ML estimates for possibly hypothetical materials (not calculations).

We ran ML-DD-RSH-CAM on C on O's site in Na2HfSi2O7 [P-1] (remark: further charges may be stable) and found that its (0/−1) level relative to the valence band maximum is 5.11 eV.
When Na on K's site in KBaP [F-43m] is calculated with ML-r²SCAN+rVV10 with HSE06 band edges (remark: further charges may be stable), the (0/−1) level relative to the valence band maximum is 1.90 eV.
We ran ML-HSE on Li$_\text{Zn}$ in orthorhombic Ag$_2$ZnSiS$_4$ [Pmn2$_1$] (remark: further charges may be stable) and found that its (0/−1) level relative to the valence band maximum is 0.12 eV.
We ran ML-r²SCAN with HSE06 band edges on Li$_\text{Cd}$ in tetragonal CdHfN$_2$ [I4$_1$/amd] (remark: further charges may be stable) and found that its (0/−1) level relative to the valence band maximum is 0.00 eV.
When Li on Sr's site in Sr3In2P4 [Pnnm] is calculated with ML-HSE (remark: further charges may be stable), the (0/−1) level relative to the valence band maximum is 0.02 eV.
When N$_\text{S}$ in rhombohedral RbYS$_2$ [R$\bar{3}$m] is calculated with ML-HSE (remark: further charges may be stable), the (0/−1) level relative to the valence band maximum is 0.96 eV.
When B$_\text{Sn}$ in orthorhombic Ag$_2$SnTeS$_2$ [Imm2] is calculated with ML-r²SCAN+rVV10 with HSE06 band edges (remark: further charges may be stable), the (0/−1) level relative to the valence band maximum is 0.15 eV.
When O$_\text{Br}$ in trigonal Nb$_3$SBr$_7$ [P3m1] is calculated with ML-HSE (remark: further charges may be stable), the (0/−1) level relative to the valence band maximum is 1.22 eV.
When Li on Mg's site in Mg3Se2S [Cc] is calculated with ML-HSE (remark: further charges may be stable), the (0/−1) level relative to the valence band maximum is 0.83 eV.
We ran ML-HSE on Al on Hf's site in BaHf2O5 [C2/m] (remark: further charges may be stable) and found that its (0/−1) level relative to the valence band maximum is 0.85 eV.
We ran ML-HSE on Sb$_\text{i}$ in monoclinic LiSi$_2$Sb$_3$ [Cc] (remark: further charges may be stable) and found that its (0/−1) level relative to the valence band maximum is 0.51 eV.
We ran ML-HSE on S on Te's site in HgTeS3 [P31] (remark: further charges may be stable) and found that its (0/−1) level relative to the valence band maximum is 1.56 eV.
When Sb$_\text{Te}$ in rhombohedral MgInSbTe [R3m] is calculated with ML-HSE (remark: further charges may be stable), the (0/−1) level relative to the valence band maximum is 0.03 eV.
We ran ML-r²SCAN+rVV10 with HSE06 band edges on V$_\text{Sn}$ in rhombohedral SnSe [R3m] (remark: further charges may be stable) and found that its (0/−1) level relative to the valence band maximum is 0.00 eV.
We ran ML-DD-RSH-CAM on Te$_\text{In}$ in monoclinic In$_2$Te$_3$ [Cc] (remark: further charges may be stable) and found that its (0/−1) level relative to the valence band maximum is 0.49 eV.
We ran ML-r²SCAN with HSE06 band edges on Si$_\text{As}$ in monoclinic Zn$_4$O(AsO$_4$)$_2$ [P2$_1$/c] (remark: further charges may be stable) and found that its (0/−1) level relative to the valence band maximum is 1.15 eV.